These calculated values have been blurred a little, so none is exact

Calculations on the Ca_Zr–Ca_Zr complex in monoclinic ZrO2 (P2_1/c) with approximate HSE06 (remark: the host may rearrange around Ca_Zr–Ca_Zr(-1); the host may rearrange around Ca_Zr–Ca_Zr(-2)) yield a (−2/−1) double acceptor level above the valence band of 1.21 eV.